# Properties predicted by machine learning (not first-principles results)

formula	theory	remark	interfacial work of separation [J/m2]
film of Cd (0001) on ZrSi (111) (FeB structure)	ML-r²SCAN+rVV10	this method failed a lab check	1.51
film of La (111) on NaTaO3 (010) (orthorhombic perovskite structure)	ML-r²SCAN+rVV10	this method failed a lab check	1.24
film of Ti (0001) on WO3 (−101) (monoclinic tungsten trioxide structure)	ML-r²SCAN+rVV10	this method failed a lab check	3.85
film of Ir (111) on Ni2Si (100) (Co2Si structure)	ML-r²SCAN+rVV10	this method failed a lab check	4.21
film of Zn (0001) on HfO2 (110) (polar orthorhombic hafnia structure)	ML-r²SCAN+rVV10	this method failed a lab check	0.99
film of Rh (111) on ThO2 (111) (fluorite structure)	ML-r²SCAN+rVV10	this method failed a lab check	1.42
film of Sn (100) on TiAl-terminated Ti3AlC (001) (antiperovskite structure)	ML-r²SCAN+rVV10	this method failed a lab check	2.04
film of In (101) on LaGaO3 (100) (orthorhombic perovskite structure)	ML-r²SCAN+rVV10	this method failed a lab check	0.78
film of Nb (110) on MgWO4 (010) (wolframite structure)	ML-r²SCAN+rVV10	this method failed a lab check	1.48
film of La (111) on Mo2C (110) (ζ-Fe2N structure)	ML-r²SCAN+rVV10	this method failed a lab check	3.36
film of Ag (001) on MgB2 (10−11) (aluminium diboride structure)	ML-r²SCAN+rVV10	this method failed a lab check	2.04
film of Mo (110) on V-terminated SrVO3 (001) (cubic perovskite structure)	ML-r²SCAN+rVV10	this method failed a lab check	3.18
film of NiAl (110) on NiSi2 (111) (fluorite structure)	ML-r²SCAN+rVV10	this method failed a lab check	2.52
film of Ni (111) on Pt2Si (100) (ThH2 structure)	ML-r²SCAN+rVV10	this method failed a lab check	3.65
film of Ru (0001) on S-terminated Ti2SC (0001) (211 MAX structure)	ML-r²SCAN+rVV10	this method failed a lab check	2.67
film of AgMg (110) on Ti-terminated PbTiO3 (100) (tetragonal perovskite structure)	ML-r²SCAN+rVV10	this method failed a lab check	1.27